Rough figures, taken from calculations and perturbed at random.

The approximate r2SCAN result for the unrelaxed W$_{ad}$ of the a-ZrO$_{2}$/BaSi$_{3}$ interface (remark: a learned potential made the glass) is about 1.16 J m⁻².
Our approximate PBE0 estimate of the (+/0) level relative to the valence band maximum for a H–vacancy defect pair (H$_{i}$–V$_{Al}$) in theta-Al$_{2}$O$_{3}$ is 0.4 eV.
For Ge on Zr's site next to Ta on Zr's site in monoclinic ZrO2 (P21/c), the E$_{bind}$ for neutral defects (energy cost of separating the pair) expected from approximate HSE06 is 0.90 eV.
Method: approximate r2SCAN+rVV10 with HSE06 band edges; property: n-type SBH; structure: a Pd$_{2}$Ge(10$\bar{1}$0)/AlInP$_{2}$(100) [zincblende (110)] Schottky contact (remark: this method failed a lab check: a barrier's change between two metals on one substrate); value: 1.2 eV.
With the approximate HSE06 functional, the E$_{m}$ (3D) for Al-vacancy-assisted migration of Al-site Zr in wurtzite AlN (P6$_{3}$mc, #186, charge state -2) works out to 3.4 eV.
Estimated (+/-) level relative to the valence band maximum for Ge on Si's site next to interstitial H in diamond cubic Si (Fd-3m) (approximate r2SCAN): 0.4 eV.
Going by approximate r2SCAN+rVV10 with HSE06 band edges, the E$_{c}$(Nb$_{2}$O$_{5}$) - E$_{c}$(CsO) for C2/c Nb2O5(100) on Immm CsO(011) should be -2.6 eV.
For Be on B's site next to Be on B's site in cubic BAs (F-43m), the (-/2-) level relative to the valence band maximum expected from approximate r2SCAN is about 0.35 eV.
For Al on Mg's site next to a vacancy of O in MgO (Fm-3m), approximate HSE06 gives the E$_{bind}$ for Fermi level at the conduction band minimum (energy cost of separating the pair) as about -0.43 eV.
The E$_{m}$ (3D) obtained with approximate r2SCAN for interstitial Al diffusion in cuprite Cu$_{2}$O (Pn$\bar{3}$m, #224, charge state +3) (remark: r2SCAN's barrier changed by +0.39 eV from the smaller supercell to the larger, so it may not be converged in the cell's size; The lowest form's or the saddle's largest moves, in the smaller cell and then in HSE06, add up to over 0.8 Å, so HSE06's value is less sure) is about 1.36 eV.
The approximate r2SCAN+rVV10 with HSE06 band edges result for the E$_{c}$(ZrNCl) - E$_{c}$(Mo$_{0.25}$W$_{0.75}$Te$_{2}$) of a ZrNCl/Mo$_{0.25}$W$_{0.75}$Te$_{2}$ van der Waals heterostructure (remark: unreliable, as it has next to no gap) is -0.91 eV.
For the upper bound to the energy barrier for migration in three dimensions of interstitial N diffusion in hcp Ru (P6$_{3}$/mmc, #194), approximate r2SCAN yields about 1.59 eV.
Approximate r2SCAN ΔE relative to the closest pair (lowest found, q = 0, d = 4.54 Å) for a Ta–Sc defect pair (Ta$_{Hf}$–Sc$_{Hf}$) in baddeleyite-type HfO$_{2}$: about 0.16 eV.
Q: What is the approximate HSE06 site energy inside GaP with respect to that inside Si for O as an interstitial at the interface of GaP on Si(001) (1.69×10¹⁴ per cm²)? A: about 1.4 eV.
Here the E(Ga site, GaAs atomic layer 3) − E(main interface site) for Fe substituting for Ga or In at the In$_{0.25}$Ga$_{0.75}$As/GaAs(001) interface (1.56 × 10¹⁴ atoms per square centimeter) is given by approximate r2SCAN as 0.12 eV.
